# Predictions of a model fitted to DFT (not simulated directly)

When the amorphous NbGaO$_4$/GaN insulator-semiconductor interface is calculated with ML-r2SCAN with hybrid band edges (remark: a learned potential made the glass; this method failed a lab check), the ΔE$_c$ (NbGaO$_4$ relative to GaN) is 1.18 eV.
When the GaSb$_{0.625}$As$_{0.375}$/In$_{0.6875}$Al$_{0.3125}$As$_{0.75}$Sb$_{0.25}$ heterojunction, (001) orientation, at the in-plane lattice constant of GaP$_{0.3125}$Sb$_{0.6875}$ is calculated with ML-HSE06 + SOC (remark: this method failed a lab check), the ΔE$_v$ (GaAs$_{0.375}$Sb$_{0.625}$ relative to In$_{0.6875}$Al$_{0.3125}$As$_{0.75}$Sb$_{0.25}$) is 0.26 eV.
When crystalline MoZrC2 on amorphous ZrO2 is calculated with ML-r2SCAN meta-GGA (remark: a learned potential made the glass; this method failed a lab check), the eWF is 4.03 eV.
When Y$_3$N$_2$ (space group P-3m1, trigonal) is calculated with ML-r2SCAN meta-GGA, the intrinsic resistivity at 300 K is 24.1 μΩ cm.